ML-r2SCAN+rVV10 predicts that 36.2Al<sub>2</sub>O<sub>3</sub>–42.5SiO<sub>2</sub>–21.3B<sub>2</sub>O<sub>3</sub> glass (mol%) (remark: a learned potential made the glass) has a formation energy E<sub>f</sub> of -2.93 eV/atom.
ML-DFT (r2SCAN) predicts that Ba1 Mn2 N2(1 1 0) surface (I4/mmm) has a γ<sub>surf</sub> of 0.94 J m⁻².